Rough figures, taken from calculations and perturbed at random.

The minimum computed energy of the pair at 3.56 Å relative to the pair at its shortest separation (total charge -2) obtained with approximate r2SCAN for an oxygen–titanium divacancy (V(O)–V(Ti)) in rutile titanium dioxide (remark: sensitive to the host's soft mode) is 1.18 eV.
When Mg on Ga's site next to S on N's site in wurtzite GaN (P63mc) is treated with approximate r2SCAN, the minimum computed energy of the pair at 4.54 Å relative to the pair at its shortest separation (total charge 0) is about 0.20 eV.
Result for the C-P pair (C(Ga)–P(N)) in gallium nitride (remark: C_Ga–P_N(+1) can rearrange into a lower defect; C_Ga–P_N can rearrange into a lower defect), approximate r2SCAN level, minimum computed energy of the pair at 4.54 Å relative to the pair at its shortest separation (total charge +1): 1.37 eV.
Entry for B on Be's site next to B on Be's site in wurtzite BeO (P63mc): approximate r2SCAN minimum computed energy of the pair at 3.8 Å relative to the pair at its shortest separation (total charge +2) = -0.4 eV.
The approximate r2SCAN value of the minimum computed energy of the pair at 4.07 Å relative to the pair at its shortest separation (total charge -2) for the N-Sc pair (N(O)–Sc(Hf)) in hafnia (Pca2_1) is about -0.27 eV.
The table lists the approximate r2SCAN minimum computed energy of the pair at 4.23 Å relative to the pair at its shortest separation (total charge -3) for the C-La pair (C(O)–La(Zr)) in ordered Hf0.5Zr0.5O2 (Pc, alloy with ordered site occupancy) as -0.5 eV.
When the F-Zr pair (F(O)–Zr(Hf)) in m-hafnia is treated with approximate r2SCAN, the minimum computed energy of the pair at 4.52 Å relative to the pair at its shortest separation (total charge +1) is -0.1 eV.
For a system consisting of the C-S pair (C(Ga)–S(N)) in gallium nitride, the approximate r2SCAN minimum computed energy of the pair at 4.54 Å relative to the pair at its shortest separation (total charge +2) is about 0.5 eV.
This section concerns the Cl-La pair (Cl(O)–La(Al)) in alpha-aluminum oxide (R-3c), whose minimum computed energy of the pair at 4.33 Å relative to the pair at its shortest separation (total charge +1) in approximate r2SCAN is about 0.65 eV.
Property: minimum computed energy of the pair at 4.16 Å relative to the pair at its shortest separation (total charge 0); system: the N-Zr pair (N(O)–Zr(Al)) in α-aluminum oxide; approximate r2SCAN value: 0.64 eV.
In the case of the F-Sr pair (F(O)–Sr(Hf)) in ferroelectric orthorhombic hafnia, the minimum computed energy of the pair at 4.02 Å relative to the pair at its shortest separation (total charge -1) from approximate r2SCAN is 0.55 eV.
Checked the approximate r2SCAN minimum computed energy of the pair at 3.69 Å relative to the pair at its shortest separation (total charge 0) for the F-La pair (F(O)–La(Zr)) in ordered Hf0.5Zr0.5O2 (Pc, alloy with ordered site occupancy) and got about 0.43 eV.
